Output of a DFT surrogate for known or invented materials.

Compound & Symmetry & System & Theory & Remark & Result \\
\hline
In1 Ir1 Te1 & P3m1 & (0001) slab & an ML model of the study of adsorption in HSE06 (starting from r²SCAN's structures) & - & HCOO adsorption energy (HSE06) -0.64 eV \\
amorphous As$_5$Ge$_7$Te$_{84}$Se$_4$ & - & - & ML-r²SCAN with HSE06's shift & a learned potential made the glass; this method failed a lab check & predicted Tauc gap 0.56 eV \\
C12HNF10 & C2 & - & ML-DFT-HSE06 & - & predicted bandgap energy 3.60 eV \\
hexagonal NbN(10-10)/cubic PbTe(100) junction & - & - & ML-r²SCAN+rVV10 & this method failed a lab check & W$_{sep}$ 0.53 J m⁻² \\
largely disordered Mg3Nb on amorphous ZrO2 & - & - & ML-DFT-r2SCAN & a learned potential made the glass; this method failed a lab check & Φ$_m$,eff 3.51 eV \\
amorphous Si$_{0.58}$Ca$_{0.42}$O$_{1.42}$N$_{0.107}$ & - & - & ML-r²SCAN with HSE06's shift & a learned potential made the glass; this method failed a lab check & predicted Tauc gap 5.97 eV \\
Al1 Au2 Ga1 Zr1 & I4/mmm & - & ML-DFT-r2SCAN & - & plasma frequency ω$_p$ 4.81 eV \\
La2 O4 Sr1 & Fd-3m & - & ML-G0W0 with spin-orbit coupling & - & predicted bandgap energy 5.67 eV \\